Estimated by a model fitted to DFT

Formula, Symmetry, System, Theory, Remark, Result
zinc-blende SiGe, -, "single Sn atom replacing Ge paired with interstitial N at nearest-neighbour distance, an ordered alloy", estimated HSE06, shallow levels aren't counted, thermodynamic +1/0 level above the valence band 0.2 eV
4H-SiC, P63mc, "complex of a Ti atom occupying a Si site and an extra, interstitial Cu atom", ML-HSE06, -, "complex binding energy, Ti_Si(0) + Cu_i(0) → Ti_Si–Cu_i(0) 0.92 eV"
SnO, P4/nmm, "+3 state of interstitial Mo, tetragonal", estimated r2SCAN, -, migration energy 1.21 eV
cubic diamond (C), -, P on C's site next to interstitial Na, ML-estimated HSE06, shallow levels aren't counted, 0/-1 thermodynamic level below the CBM 0.35 eV
wurtzite GaN, -, first-neighbour pair formed by a single Ti atom replacing Ga and one As atom in place of a host N atom, ML-HSE06, shallow levels aren't counted, (+1/0) level measured from the valence band maximum 2.75 eV
cubic BAs, F-43m, nearest-neighbor pair of a magnesium atom occupying a boron site and a magnesium atom occupying a boron site, surrogate HSE06, -, binding energy (positive if they attract) (Mg_B(-1) + Mg_B(-1) + 2 h⁺ → Mg_B–Mg_B(0)) 0.11 eV
alpha-Al2O3, R-3c, H_i-Ni_i complex, ML-estimated HSE06, -, association energy for H_i(+1) + Ni_i(+1) → H_i–Ni_i(+2) -0.21 eV
Y3Al5O12, -, "diffusing La interstitials with charge +3, garnet", ML-r2SCAN, -, diffusion barrier 1.6 eV
rhombohedral LaAlO3, R-3c, Ge at a La site paired with a La vacancy, ML-predicted HSE06, -, binding energy (positive if they attract) (Ge_La(+1) + v_La(-3) → Ge_La–v_La(-2)) 0.81 eV
bixbyite In2O3, Ia-3, 1NN complex of substitutional P on the In site with a single I atom replacing O, ML-HSE06, -, stabilization energy of the pair in I_O(+1) + P_In(0) → I_O–P_In(+1) 1.05 eV
HfO2, Pca21, nearest-neighbor pair of Zr in place of one Hf atom and Cd substituting for Hf, surrogate HSE06, shallow levels aren't counted, "+1/0 level, VBM-referenced 0.53 eV"
alpha-quartz SiO2, P3221, nearest-neighbor pair of a Re_Si substitution and a Ga_O substitution, estimated HSE06, shallow levels aren't counted, (+2/+1) level measured from the valence band maximum 2.34 eV
cuprite Cu2O, -, nearest-neighbour configuration of a single La atom replacing Cu and substitutional Sb on the Cu site, surrogate HSE06, -, binding energy for La_Cu(+1) + Sb_Cu(0) → La_Cu–Sb_Cu(+1) 0.4 eV
rutile TiO2, -, F occupying one O site immediately neighbouring Li occupying one Ti site, estimated HSE06, -, pair binding energy at total charge 0 0.39 eV
2H-WS2, -, Sb on W's site next to Te on S's site, ML-estimated HSE06, -, binding energy (positive if they attract) (Fermi level at the conduction band's bottom) -0.15 eV
zinc-blende GaAs, -, interstitial Na atom directly beside the Ta-on-Ga substitution, surrogate HSE06, -, binding energy of the complex formed via Ta_Ga(0) + Na_i(+1) → Ta_Ga–Na_i(+1) 0.22 eV